Neural-network predictions (not calculations)

AgHoSe₂ [P4̄m2]; ML-r²SCAN+rVV10 and r²SCAN; strongest infrared line's intensity 387 km/mol
SrMgNi₂F₈ [I4̄]; ML-r²SCAN shifted to the HSE06 gap; refractive index at 589 nm (across c) 1.50
Y₁₈GeIr₃Ru₂ [F4̄3m]; ML-DFT-r2SCAN; Debye temperature 221 K
MgSrGeO₄ [Pnma]; ML-r²SCAN+U shifted to the HSE06 gap; birefringence at 589 nm 0.031
stillwellite-type NdSiBO₅ [P3₁]; ML-DFT-r2SCAN; electron density of states mass 3.8 m_e
C₂₆H₁₀Au₂N₄S₂ [P1̄]; ML-r²SCAN+rVV10 shifted to the HSE06 gap; refractive index at 589 nm 2.40
Ba2Y10Mn2Bi3Te4P2 [P2/m]; ML-r²SCAN+rVV10; interband ε2 (0.75 eV) 14.2
RbGeON [C2]; ML-r²SCAN shifted to the HSE06 gap; direct absorption at 589 nm 0.0 per μm
Pt5Ir2Ge5 [C2/m]; ML-DFT-r2SCAN; sunlight absorbed by an opaque piece 44.2 %
Pm3̄m nickel monoaluminide (110)/Fd3̄m lanthanum hafnate (110) stack; ML-r²SCAN+rVV10; shortest distance across 1.84 Å
Fm3̄m tantalum nitride (100) on top of Pnma antimony selenide (100); ML-r²SCAN+rVV10 with HSE06 band edges (remark: this method failed a lab check); hole barrier 1.04 eV
Y₁₄AuS₂ [I4/mmm]; ML-DFT-r2SCAN; states at Fermi level 0.81 per eV per atom
ThGe [I41/amd]; ML-DFT-r2SCAN; estimated band gap with spin-orbit coupling 0.00 eV
BaSnGe3Te3Se5 [P21/c]; ML-r²SCAN+rVV10; isochoric specific heat at 298 K 0.248 J/(g K)
Ni₂SiO₄ spinel; ML-r²SCAN+U; minimum lattice thermal conductivity 2.20 W/(m K)
Pb₂GaSbSe₅ [Pnma]; ML-r²SCAN+rVV10; elastic constant (C11) 48 GPa
LaPoF [P-6m2]; ML-DFT-r2SCAN; largest clamped film e31f 0.68 C/m²
PdSeS [P-6m2]; ML-r²SCAN+rVV10; elastic constant (C44) 6.0 GPa
CaPtC₃ [P4mm]; ML-DFT-r2SCAN; elastic constant (C12) 73 GPa
GaFeMo₂ [F4̄3m]; ML-DFT-r2SCAN; interband ε2 (2 eV) 30.2
Hf4Co3Rh [I4/mmm]; ML-DFT-r2SCAN; interband ε2 (5 eV) 12.2
ZnNiO₃ [R3̄]; ML-r²SCAN+U; birefringence at 589 nm 0.193
Sr₂ScIn₃Cu₂ [C2]; ML-DFT-r2SCAN; density 5.75 g/cm³
Lu3Y5O12 [P1]; ML-r²SCAN and HSE06; largest longitudinal d 0.2 pC/N